Crystal & Space group & System & Functional & Remark & Result \\
\hline
Nb$_{6}$Mn$_{7}$ & R$\bar{3}$m, no. 166 & (0001)-oriented surface & ML-RPBE & - & adsorption energy of OH calculated with the RPBE functional -1.56 eV \\
amorphous Pb$_{21.5}$Zr$_{19}$O$_{59.5}$ & - & - & ML-r²SCAN & a learned potential made the glass & dielectric constant κ (static) 22.3 \\
SrPb$_{3}$S$_{4}$ & I4/mmm, no. 139 & - & ML-HSE06 & - & predicted electronic band gap 1.18 eV \\
Pa$_{3}$SiNi$_{3}$AgPd$_{5}$ & R$\bar{3}$m, no. 166 & - & ML-r²SCAN & - & ΔE$_{f}$ -0.54 eV/atom \\
Al-terminated γ-LiAlO2-type LiAlO$_{2}$ (101)–Pb (001) interface & - & - & ML-r²SCAN+rVV10 with HSE06 band edges & - & E$_{c}$ − E$_{F}$ at the interface 2.97 eV \\
Sc$_{7}$GaCoNi$_{3}$Ge$_{4}$ & P4/mmm, no. 123 & - & ML-r²SCAN & - & free-carrier plasma frequency 2.89 eV \\
amorphous SiO$_{2}$/HfO$_{2}$ interface modified by an oxide layer of 50 at.% Ca and 50 at.% P on a cation basis & - & - & ML-r²SCAN & a learned potential made the glass; this method failed a lab check; the HfO2 is largely crystalline & change in threshold voltage -0.561 V \\
C$_{17}$H$_{13}$NO$_{2}$ & P2$_{1}$, no. 4 & (10$\bar{1}$)-oriented surface, from the bulk band edges & ML-r²SCAN & - & E$_{vac}$ − E$_{VBM}$ 5.36 eV \\
AgZn$_{2}$AlS$_{4}$ & I$\bar{4}$2m, no. 121 & Li$_{Zn}$ & ML-r²SCAN with HSE06 band edges & further charges may be stable & (0/-) defect level above the top of the valence band 0.44 eV \\
SrMg2WN4 & Pmn21 & (100) surface & ML-r²SCAN & - & E$_{vac}$ − E$_{VBM}$ 3.78 eV \\
Pa-3 SrN₂O₆(111) covered by I-42m Cu₂ZnGeS₄(103) & - & - & ML-r²SCAN+rVV10 & this method failed a lab check & ideal work of separation 0.35 J/m^2 \\
In$_{2}$Ta$_{4}$N$_{5}$ & P$\bar{6}$m2, no. 187 & - & ML-r²SCAN & - & predicted electronic band gap 0.00 eV \\